Q: What does ML-r²SCAN+rVV10 give for C8H12I2Se [I213]?
A: The hole DOS effective mass is 10 m₀.

Q: What does ML-r²SCAN+rVV10 give for USCl [P2₁, no. 4]?
A: The hole DOS effective mass is 9 m₀.

Task: estimate the ML-r²SCAN+rVV10 result for Ge₂₀H₁₄Cl₄O₄ [P2₁, no. 4].
Answer: hole DOS effective mass 2.5 m₀

Task: estimate the ML-r²SCAN+rVV10 result for SiSTe [P1, no. 1].
Answer: hole DOS effective mass 2.1 m₀

Q: What does ML-r²SCAN+rVV10 give for BaGa₂Sb₂ (barium gallium antimonide) [Pnma, no. 62]?
A: The hole DOS effective mass is 0.7 m₀.

Task: estimate the ML-DFT-r2SCAN result for NaBiS2 [P21/c].
Answer: hole DOS effective mass 1.5 m₀

Q: What does ML-DFT-r2SCAN give for SnZr₃O₈ (tin zirconium oxide) [I4̄2m, no. 121]?
A: The hole DOS effective mass is 5 m₀.

Q: What does ML-DFT-r2SCAN give for Sr₃B₄Te₄O₁₉ [P6₃/mmc, no. 194]?
A: The hole DOS effective mass is 5 m₀.

Task: estimate the ML-DFT-r2SCAN result for NaLiHSeAs3O8 [P21/c].
Answer: hole DOS effective mass 5 m₀

Q: What does ML-r²SCAN+U give for Mn2O(PO4) [P1]?
A: The hole DOS effective mass is 6 m₀.

Task: estimate the ML-DFT-r2SCAN result for In₂RhF₉ (indium rhodium fluoride) [P321, no. 150].
Answer: hole DOS effective mass 24 m₀

Q: What does ML-DFT-r2SCAN give for Rb3Nb(O2)4 [I-42m]?
A: The hole DOS effective mass is 9 m₀.

Q: What does ML-r²SCAN+rVV10 give for RbLaSi2Te2O12 [P312]?
A: The hole DOS effective mass is 13 m₀.

Q: What does ML-r²SCAN+rVV10 give for C₁₄H₁₆MgP₂O₁₂ [P1̄, no. 2]?
A: The hole DOS effective mass is 9 m₀.

Task: estimate the ML-DFT-r2SCAN result for Nb₃Ta₉Tm₃DyO₃₆ [Pmc2₁, no. 26].
Answer: hole DOS effective mass 5 m₀

Task: estimate the ML-DFT-r2SCAN result for Eu₇H₁₂F₂ [P6̄, no. 174].
Answer: hole DOS effective mass 27 m₀

Task: estimate the ML-r²SCAN+U result for Cs₂Li₂CuO₄ (cesium lithium copper oxide) [P1̄, no. 2].
Answer: hole DOS effective mass 9 m₀

Q: What does ML-r²SCAN+rVV10 give for YGd₆CeLa₆Br₂₂ [P4₂/m, no. 84]?
A: The hole DOS effective mass is 5 m₀.

Q: What does ML-r²SCAN+rVV10 give for Ti₃Cd₄TcF₂₄ (titanium cadmium technetium fluoride) [R3, no. 146]?
A: The hole DOS effective mass is 15 m₀.

Task: estimate the ML-DFT-r2SCAN result for Na₂B₄O₇ [I4₁cd, no. 110].
Answer: hole DOS effective mass 12 m₀

Q: What does ML-r²SCAN+rVV10 give for Sr2GeTe2Se2 [P21/m]?
A: The hole DOS effective mass is 0.6 m₀.

Q: What does ML-r²SCAN+rVV10 give for RbNaPtCl₆ (rubidium sodium platinum chloride) [P1, no. 1]?
A: The hole DOS effective mass is 12 m₀.

Q: What does ML-r²SCAN+rVV10 give for C₁₄H₁₈AuMo₄N₁₀O₁₃ [P1̄, no. 2]?
A: The hole DOS effective mass is 7 m₀.

Q: What does ML-DFT-r2SCAN give for Sr₂SnRuO₁₀ (strontium tin ruthenium oxide) [P4/mcc, no. 124]?
A: The hole DOS effective mass is 8 m₀.

Task: estimate the ML-DFT-r2SCAN result for Ca₂Pd₃O₈ (calcium palladium oxide) [C2/m, no. 12].
Answer: hole DOS effective mass 7 m₀

Q: What does ML-DFT-r2SCAN give for NaCaScB₂O₆ [R3̄, no. 148]?
A: The hole DOS effective mass is 4 m₀.

Q: What does ML-r²SCAN+U give for Co₂GeF₈ [P1̄, no. 2]?
A: The hole DOS effective mass is 24 m₀.

Task: estimate the ML-r²SCAN+rVV10 result for CaTcF6 [P-31m].
Answer: hole DOS effective mass 22 m₀

Task: estimate the ML-r²SCAN+rVV10 result for K₂Ti₂ThS₆ (potassium titanium thorium sulfide) [C2/m, no. 12].
Answer: hole DOS effective mass 8 m₀

Task: estimate the ML-r²SCAN+rVV10 result for Al₂TiSi₂Se₂S₇ [C2/c, no. 15].
Answer: hole DOS effective mass 3.2 m₀

Q: What does ML-r²SCAN+rVV10 give for AgRbBrCl [Cmcm, no. 63]?
A: The hole DOS effective mass is 2.2 m₀.

Q: What does ML-DFT-r2SCAN give for Ba₃Ti₂O₇ (barium titanium oxide) [I4/mmm, no. 139]?
A: The hole DOS effective mass is 5 m₀.